Estimated by a model fitted to DFT

ML-predicted r2SCAN+rVV10 run on ScCl3(0001) (R-3)/Cs2TeCl6(111) (Fm-3m) finished: work of separation = 0.18 J/m²
ML-predicted r2SCAN+rVV10 run on PtSi(011) (Pnma)/ScAl3(110) (Pm-3m) finished: work of separation = 2.53 J/m²
ML-predicted r2SCAN+rVV10 run on Ni3Ge(100) (Pm-3m)/Mo2C(101) (Pbcn) finished: work of separation = 4.76 J/m²
ML-predicted r2SCAN+rVV10 run on Pd2Si(0001) (P-62m)/Mn2Au(001) (I4/mmm) finished: work of separation = 3.13 J/m²
ML-predicted r2SCAN+rVV10 run on AuSn(10-11) (P6_3/mmc)/LuPd(100) (Pm-3m) finished: work of separation = 3.07 J/m²
ML-predicted r2SCAN+rVV10 run on Cmcm YGe3(001) on P63/mmc Ti2AlN(0001) finished: work of separation = 3.59 J/m²
ML-predicted r2SCAN+rVV10 run on FeAl6(001) (Cmcm)/Ta(111) (Im-3m) finished: work of separation = 4.3 J/m²
ML-predicted r2SCAN+rVV10 run on NdMg2(111) (Fd-3m)/Al2O3(01-12) (R-3c) (remark: this method failed a lab check: work of separation) finished: work of separation = 1.7 J/m²
ML-predicted r2SCAN+rVV10 run on Sr(001)/GaPO4(01−12) (remark: this method failed a lab check: a work of adhesion's change between two substrates) finished: work of separation = 2.19 J/m²
ML-predicted r2SCAN+rVV10 run on YPo(100) (Fm-3m)/Fe2B(001) (I4/mcm) finished: work of separation = 2.21 J/m²
ML-predicted r2SCAN+rVV10 run on TiAl3(112) (I4/mmm)/Ti2N(110) (P4_2/mnm) finished: work of separation = 3.09 J/m²
ML-predicted r2SCAN+rVV10 run on Pm-3m Ti3AlN(110) on Fd-3m YIr2(100) finished: work of separation = 4.49 J/m²
ML-predicted r2SCAN+rVV10 run on P-43m Cu3VS4(100) on P4/nmm WO3(001) finished: work of separation = 0.54 J/m²
ML-predicted r2SCAN+rVV10 run on V3Sn(100) (Pm-3n)/Li(100) (Im-3m) finished: work of separation = 1.82 J/m²
ML-predicted r2SCAN+rVV10 run on Hf2Ge(211) (I4/mcm)/TiN(100) (Fm-3m) finished: work of separation = 2.27 J/m²
ML-predicted r2SCAN+rVV10 run on Pm-3m KMgH3(100) on P4/nmm SnO(001) finished: work of separation = 0.18 J/m²
ML-predicted r2SCAN+rVV10 run on BaTiO3(110) (P4mm)/SrGd2O4(001) (Pnma) finished: work of separation = 1.96 J/m²
ML-predicted r2SCAN+rVV10 run on ScGe(001) (Cmcm)/TaIrTe4(001) (Pmn2_1) finished: work of separation = 0.74 J/m²
ML-predicted r2SCAN+rVV10 run on ZrGe2(001) (Cmcm)/Sc5Ge3(10-10) (P6_3/mcm) finished: work of separation = 2.61 J/m²
ML-predicted r2SCAN+rVV10 run on I-4 Zr3Te(101) on I41/amd Sn(101) finished: work of separation = 2.22 J/m²
ML-predicted r2SCAN+rVV10 run on CuAl(001) (C2/m)/Ba2NF(10-14) (R-3m) (remark: this method failed a lab check: work of separation) finished: work of separation = 1.39 J/m²
ML-predicted r2SCAN+rVV10 run on Ir(001)/YAlO3(001) (remark: this method failed a lab check: a work of adhesion's change between two substrates) finished: work of separation = 1.91 J/m²
ML-predicted r2SCAN+rVV10 run on Ba(110)/MoN(0001) (remark: this method has passed no lab check, and failed one on pairs that react) finished: work of separation = 2.67 J/m²
ML-predicted r2SCAN+rVV10 run on P-62m Pd2Ge(10-10) on Fm-3m Ir(110) finished: work of separation = 4.06 J/m²